Estimates, from a fitted model

Each compound, then its ML-estimated band gap E_g [eV]
Tm0.25Gd0.75CoGe2O7 is 3.2
Cl11.64Cs4CuI0.36Sb2 is 1.2
EuCrSe3 is 0.62
Zn0.91Fe0.09Se is 2.5
SnSe6Si2 is 1.9
Mg0.11Ga1.89O3 is 5.1
KScSe2 is 2.4
GdVSe1.37S0.63O8 is 2.9
Ba6Nb2Sr4RhO8 is 1.0
Ba0.2Sr0.8HfV2O8 is 2.9
SrGaAlSe4 is 3.2
GdHfPO6 is 6.3
Cu8SnO6 is 1.8
Y2SI2O11 is 4.6
CdTe0.85S0.15 is 1.4
lithium manganese arsenate is 3.8
Sn0.5Ca0.5S is 1.6
PtH3OCl3 is 2.4
BaLi2GeO4 is 5.6
SrH4C6N6 is 6.3
Pr4Au2O9 is 2.1
Na2Zn(SnO3)2 is 3.5
YRhO3 is 1.8
LiMgAs0.3V0.7O4 is 3.5
LiGa(SnSe3)2 is 2.1
Se0.3S0.7 is 2.3
Eu2Cr3O12 is 1.9
Al0.19Ga1.81O3 [C2/m] is 5.0
Mn0.1Zn0.9SiN2 is 4.0
MgGeCu2Se4 is 1.6
Cs2Se0.1S0.9 is 3.1
Mg4Sb2O is 1.1